Estimates, from a fitted model

Columns: ML-estimated high-frequency permittivity; ML-estimated bandgap [electron volts]; ML-estimated average volume per atom [Å^3]
Bi2CoTa2F18: 2.51, 3.6, 14.9
Mg3Tm3As5: 9.7, 1.1, 23
Ir2I6: 7.2, 1.5, 32
Li2Mn2Se3O12: 3.18, 3.1, 12.6
CuCl2O6: 2.90, 3.3, 14.2
NbTi2KO7: 4.32, 3.4, 13.6
NiNaCl3: 2.90, 3.3, 22
V4SiS8: 11.3, 0.47, 17.2
CaSi4Cu3O12: 3.33, 2.9, 10.7
IF3: 2.93, 3.1, 17.3
RuMgO3: 8.4, 0.44, 10.3
Zn3LaSb3: 18.4, 0.07, 26
ReBrN: 8.5, 1.5, 18.8
SnRuF6: 2.51, 2.4, 13.9
Pr2MgPdO6: 5.1, 1.9, 12.1
Nb3Lu3Pr2O15: 4.55, 4.1, 12.9